Output of a DFT surrogate for materials that may not exist:

[an ML model of a dielectric-dependent hybrid + SOC] LaGa0.5Sc0.5O3/AgTa0.5Nb0.5O3 on Ba0.5Ca0.5HfO3(001) (remark: this method failed a lab check): valence-band offset (LaGa0.5Sc0.5O3 minus AgTa0.5Nb0.5O3) = -0.70 eV
[an ML model of a dielectric-dependent hybrid + SOC] β-AlInxGa1−xO3 (x = 0.25)/β-Al0.25In0.25Ga1.5O3 on β-In0.25Ga1.75O3(010) (remark: this method failed a lab check): valence-band offset (β-AlIn0.25Ga0.75O3 minus β-Al0.25In0.25Ga1.5O3) = -0.09 eV
[an ML model of a dielectric-dependent hybrid + SOC] PbZrO3/LaAl0.5Y0.5O3 on BaHf0.75Sn0.25O3(001) (remark: this method failed a lab check): valence-band offset (PbZrO3 minus LaAl0.5Y0.5O3) = 0.71 eV
[an ML model of a dielectric-dependent hybrid + SOC] β-(AlxGa1−x)2O3 (x = 0.125)/β-Al0.75In0.5Ga0.75O3 on β-In0.25Ga1.75O3(010) (remark: this method failed a lab check): valence-band offset (β-Al0.25Ga1.75O3 minus β-Al0.75In0.5Ga0.75O3) = 0.03 eV
[an ML model of a dielectric-dependent hybrid + SOC] β-Al1.25In0.5Ga0.25O3/β-Al1.25In0.25Ga0.5O3 on β-In0.5Ga1.5O3(010) (remark: this method failed a lab check): valence-band offset (β-Al1.25In0.5Ga0.25O3 minus β-Al1.25In0.25Ga0.5O3) = -0.03 eV
[an ML model of a dielectric-dependent hybrid + SOC] BaTixGe1−xO3 (x = 0.75)/BiGaO3 on Sr0.5Ca0.5TiO3(001) (remark: this method failed a lab check): valence-band offset (BaTi0.75Ge0.25O3 minus BiGaO3) = -0.93 eV
[an ML model of a dielectric-dependent hybrid + SOC] β-Al0.25Ga1.75O3/β-Ga2O3 on β-AlIn0.25Ga0.75O3(−201) (remark: this method failed a lab check): valence-band offset (β-Al0.25Ga1.75O3 minus β-Ga2O3) = -0.03 eV
[an ML model of a dielectric-dependent hybrid + SOC] AgTaO3/KTaxSb1−xO3 (x = 0.5) on AgTaO3(001) (remark: this method failed a lab check): valence-band offset (AgTaO3 minus KTa0.5Sb0.5O3) = 1.10 eV